crystal & space group & case & functional & remark & result \\
\hline
Sc3CNCl2 & No. 160 & chlorine vacancy defect & ML-r2SCAN+rVV10 with HSE06 band edges & further charges may be stable & charge-state transition level (+/0) referenced to the VBM 1.46 eV \\
InGa2P3 & No. 9 & - & ML-r2SCANh & - & high-frequency dielectric constant ε∞ 9.0 \\
beta-Ca3Al2N4 & - & magnesium-on-aluminum substitution & ML-DFT-HSE06 & further charges may be stable & charge-state transition level (0/-) referenced to the VBM 0.50 eV \\
K(110) on a Si2N2O(110) substrate & - & - & ML-r2SCAN+rVV10 & this method failed a lab check & work of separation 1.17 J/m² \\
Cu2BaSiS4 (1 1 0) surface & No. 31 & from the bulk band edges & ML-DFT-r2SCAN & - & ionisation energy 3.93 eV \\
InP/Al0.8125Ga0.1875As0.125P0.875 heterojunction, strained to AlP (001) & - & - & ML-HSE06 + SOC & this method failed a lab check & barrier height for holes going from InP to Al0.8125Ga0.1875As0.125P0.875 0.72 eV \\
WFeGa2 & No. 59 & - & ML-DFT-PBEsol & - & predicted band gap 0.00 eV \\
zinc germanium diarsenide (ZnGeAs2) & No. 122 & (1 1 0) face & ML-DFT-r2SCAN & - & ionisation energy 5.17 eV \\
Rh7B3 & P63mc & neutral Rh vacancy, Rh-rich & ML-DFT-r2SCAN & - & E_f 1.18 eV \\
amorphous Cu47Al32La21 oxynitride with 8% N & - & - & ML-r2SCAN+rVV10 & a learned potential made the glass & dens. 4.99 g/cm3 \\
non-crystalline Al0.46Y0.33Si0.21O1.605 & - & - & ML-DFT-r2SCAN & a learned potential made the glass & formation energy per atom -3.33 eV atom⁻¹ \\
amorphous Al32Zr28Si23B17 oxide & - & - & ML-r2SCAN with HSE06's shift & a learned potential made the glass; this method failed a lab check & predicted optical gap E_opt from Tauc extrapolation 5.61 eV \\
CuNbSe2 & No. 11 & - & ML-DFT-r2SCAN & - & shear modulus 41.3 GPa \\
Sr14Ca2Sn3O22 & I4/mcm & neutral Sr vacancy, Sr-rich & ML-DFT-r2SCAN & - & E_f 7.55 eV \\
Ti4Mg (1 2 1) surface & No. 74 & - & ML-DFT-PBEsol & - & workfunction 3.91 eV \\
SrTa2O6 & Pnma & O migration by the vacancy mechanism, charge: -2, path: the easiest & ML-r2SCAN on a learned potential's paths & - & migration barrier Em 0.90 eV \\
InGa3Te4 & No. 14 & temperature: 300 & ML-r2SCAN+rVV10 & - & isotopically pure average lattice thermal conductivity at room temperature (r2SCAN, BTE) 3.5 W/m·K \\
LiMoO2(AsO4) & No. 14 & - & ML-DFT-HSE06 & - & high-frequency dielectric constant ε∞ 3.48 \\
TaBr2Cl2 & No. 71 & selenium-on-chlorine substitution & ML-r2SCAN+rVV10 with HSE06 band edges & further charges may be stable & charge-state transition level (+/0) referenced to the VBM 0.65 eV \\
P6/mmm TiB2(0001) on Pmc21 AlInN2(110) [wurtzite (10-10)] & - & - & ML-r2SCAN+rVV10 with HSE06 band edges & this method failed a lab check & n-SBH 0.14 eV \\
P4/nmm CaHI(001)/R-3 Ba2BiSbO6(01-12) stack & - & - & ML-r2SCAN+rVV10 & this method failed a lab check & work of separation 0.20 J/m² \\
Co3AuIr6 & No. 166 & - & ML-DFT-r2SCAN & - & B0 277 GPa \\
LaGaO3/K0.5Na0.5Ta0.25Nb0.75O3 on SrSnO3(001) & - & - & an ML model of a dielectric-dependent hybrid + SOC & this method failed a lab check & barrier height for electrons going from LaGaO3 to K0.5Na0.5Ta0.25Nb0.75O3 -2.20 eV \\
PtScO4 & I41md & - & ML-DFT-r2SCAN & without LO-TO splitting & ω_max(Γ) 730 cm^-1 \\
ThMoS5 & No. 15 & - & ML-r2SCANh & - & ε(0) 13.5 \\
Fm-3m Ag(111) on Cmc21 SrBi2Ta2O9(100) & - & - & ML-r2SCAN+rVV10 with HSE06 band edges & this method failed a lab check & n-SBH 0.55 eV \\
Nb2V2Re20Mo11 & No. 65 & - & ML-DFT-r2SCAN & - & free-carrier plasma frequency 5.25 eV \\
V3N2 & No. 166 & neutral nitrogen vacancy defect, N-rich conditions & ML-DFT-r2SCAN & - & E_f 2.53 eV \\
LiMgP & No. 186 & - & ML-DFT-HSE06 & - & shear modulus 40.4 GPa \\
non-crystalline As20Ge49Te31 & - & - & ML-r2SCAN+rVV10 & a learned potential made the glass & dens. 5.35 g/cm3 \\
monolayer h-BN on Ni(111) & - & - & ML-r2SCAN+rVV10 & - & work of separation without relaxation 0.79 J/m² \\
non-crystalline In16S84 & - & - & ML-r2SCAN+rVV10 & a learned potential made the glass & modulus of elasticity in tension 18.0 GPa \\